ML estimates for possibly hypothetical materials:

## SnMn (space group P63/mmc)
ML-r²SCAN results
optical dielectric constant (real part, 633 nm): -3.4

## Ir5Ge2 (space group P4/mmm)
ML-r²SCAN results
optical dielectric constant (real part, 633 nm): 5.9